Cs₂Hg₂S₃ (P2/m) / ML-r2SCAN+rVV10 / bulk modulus K: 19 GPa
HfSn3O5 (Cmmm), (130) surface, from the bulk band edges / ML-r2SCAN+rVV10 / IP: 4.8 eV
Y₈NSe₄S₃ (R3̄m) / ML-r²SCAN / bulk modulus K: 92 GPa
In2Cu3As3Se8 (P-421m), (101) surface / an ML model of the study of adsorption in HSE06+D4 (starting from r2SCAN+rVV10's structures) / oxygen adsorption energy E_ads at the HSE06-D4 level: 1.5 eV
CdGa30P30S (R3), at 300 K / ML-r²SCAN / monoisotopic lattice thermal conductivity: 39 W/(m·K)
ThZr₂Te (P4₂/n) / ML-r²SCAN / formation energy per atom: -0.5 eV atom⁻¹
Pd₃CrN₄ (P4̄m2) / ML-r²SCAN / shear modulus: 46 GPa
Mg2SiN3 (C2/m) / ML-r²SCAN / bulk modulus K: 187 GPa
AgTa on amorphous Al2O3 / ML-r²SCAN (remark: a learned potential made the glass) / unrelaxed Wad: 0.8 J m⁻²
TiCr4Al (F-43m) / ML-HSE06 / predicted bandgap energy: 0.0 eV
LaIrP (Fmm2) / ML-HSE06 / predicted bandgap energy: 0.0 eV
BaYCuSe₃ (Cmcm), point defect Mg_Y / ML-HSE06 (remark: further charges may be stable) / donor level (+/0) above Ev: 0.0 eV
fcc Zn, dilute Hf dopant / ML-r²SCAN / solution energy referenced to the solute's elemental chemical potential: -0.2 eV
Tm₂Au₂Sn (P4₂/mnm) / ML-r²SCAN (remark: 4f levels left out) / predicted bandgap energy: 0.0 eV
TaN contact to Ge(111) / ML-r²SCAN / interface energy E_int: -0.2 J m⁻²
BaMg2O3 (Cmc21) / ML-r2SCANh / predicted bandgap energy: 4.9 eV
interface of GaAs with In₀.₃₇₅Ga₀.₆₂₅As₀.₈₁₂₅Sb₀.₁₈₇₅, pseudomorphic on GaP(001) / ML-HSE06+SOC (remark: this method failed a lab check) / Ec(second layer) - Ec(first layer): -0.5 eV
NaLiBe₃O₄ (C2/m) / ML-r²SCAN / high-frequency dielectric constant: 2.7
H₁₉C₁₆S₅N₅O₅ (P1̄) / ML-HSE06, on the structure from r2SCAN+U+rVV10 / high-frequency dielectric constant: 3.2
IrAlSi (F-43m) / ML-r²SCAN / formation energy per atom: -0.7 eV atom⁻¹
Mg₂BeN₂ (I4/mmm) / ML-r²SCAN / static k value: 10
Ca₄GeTe₅ (R3̄m), point defect Se_Te, in the growth that favours it most / ML-r2SCAN with HSE06 band edges (remark: further charges may be stable) / formation energy (EF = Eg/2): 0.2 eV
Cs₆Ge₃Te₂Se₄S₃ (P1̄), (001)-oriented surface / ML-r2SCAN+rVV10 / IP: 4.5 eV
SiS₂ (P2₁/c), point defect Cl_S, in the growth that favours it most / ML-r2SCAN+rVV10 with HSE06 band edges (remark: further charges may be stable) / formation energy (EF = Eg/2): 1.2 eV
LuSbCr₂O₆ (P4mm) / ML-r²SCAN / bulk modulus K: 157 GPa
La₂Fe₁₂P₇ (P6̄) / ML-r²SCAN / unscreened plasma frequency: 1.0 eV
ScZn16PdAu4 (P4/mmm) / ML-r²SCAN / shear modulus: 30 GPa
Sm₂Er₂Cu₂SeO₁₁ (P2₁) / ML-r2SCAN+rVV10 / formation energy per atom: -2.6 eV atom⁻¹
Bi₃Tc on SiO₂ / ML-r²SCAN (remark: a learned potential made the glass) / unrelaxed Wad: 0.0 J m⁻²
K₂BaBi₂ (Ibam), (010)-oriented surface / ML-r²SCAN / IP: 2.6 eV
I4/mcm Ni2B(211) on Pm-3m SrTiO3(100) / ML-r2SCAN+rVV10 with HSE06 band edges (remark: this method failed a lab check) / φBn: 0.5 eV
La₂Hf₂O₇ (Fd3̄m), point defect Pr_La / ML-DD-RSH-CAM (remark: further charges may be stable; 4f levels left out) / acceptor ionization energy (0/-): 6.0 eV